Values estimated by a neural network for possibly hypothetical materials (not calculations).

[ML-r2SCAN+rVV10 and r2SCAN] Cs2SiS4 (C2/m): IIR of the strongest band = 419 km/mol
[ML-r2SCAN] Ag2SiS3 (Cmc21): IIR of the strongest band = 578 km/mol
[ML-r2SCAN] NiWO4 (Cccm): IIR of the strongest band = 1404 km/mol
[ML-r2SCAN] SrYGaO4 (I4mm): IIR of the strongest band = 1522 km/mol
[ML-r2SCAN+U and HSE06] BaMnOF4 (Fdd2): IIR of the strongest band = 543 km/mol
[ML-r2SCAN+rVV10 and r2SCAN] Ce2US5 (Pnma): IIR of the strongest band = 923 km/mol
[ML-r2SCAN+U+rVV10 and HSE06] O′3-type Na3Co2SbO6: IIR of the strongest band = 1511 km/mol
[ML-r2SCAN+rVV10 and r2SCAN] BiGaSe2 (R3m): IIR of the strongest band = 968 km/mol
[ML-r2SCAN+rVV10 and r2SCAN] Cs4AcSnS7 (P-1): IIR of the strongest band = 511 km/mol
[ML-r2SCAN] CdIr2Se4 (P21212): IIR of the strongest band = 61 km/mol
[ML-r2SCAN] SrAl2ThO6 (P4/nbm): IIR of the strongest band = 2562 km/mol
[ML-r2SCAN+U and HSE06] SrCaCrRuF11 (P212121): IIR of the strongest band = 656 km/mol
[ML-r2SCAN+U and HSE06] Mn9O10 (P-1): IIR of the strongest band = 2429 km/mol
[ML-r2SCAN+rVV10 and r2SCAN] BaTeS3 (Pnma): IIR of the strongest band = 395 km/mol
[ML-r2SCAN] GaAg2BTe3O (Pba2): IIR of the strongest band = 1137 km/mol
[ML-r2SCAN+rVV10 and r2SCAN] MoO2F2 (F-43m): IIR of the strongest band = 3490 km/mol